These calculated values have been blurred a little, so none is exact.

Evaluating the hole barrier height for a crystalline MoVC2 gate on amorphous hafnium oxide, with 4.5 interfacial O atoms per nm² (remark: a learned potential made the glass; doubtful) with approximate r²SCAN with HSE06 band edges gives about 3.7 eV.
Within approximate hybrid DFT (HSE06), the E_bind (energy cost of separating the pair) for n-type limit, EF = Ec for a vacancy of Zn next to interstitial H in ZnTe (F-43m) (remark: v_Zn–H_i(-3) is lower with its parts further apart) comes to -0.60 eV.
We consider Ca(i) migration in cadmium telluride (CdTe) (+2 charge state), for which the approximate DFT (r2SCAN) migration barrier for 3D percolation is 0.67 eV.
In the case of Ca on Al's site next to Ti on Al's site in α-Al2O3 (R-3c), the E_bind (energy cost of separating the pair) for Ca(Al)^1+ + Ti(Al)^1+ → (Ca(Al)–Ti(Al))^2+ from approximate PBE0 is 0.04 eV.
The entry for half-Heusler yttrium platinum antimonide (110)/orthorhombic silver thiophosphate (100) records the approximate r²SCAN+rVV10 with HSE06 band edges conduction band offset ΔEc (positive if lower in the substrate) as about -0.05 eV.
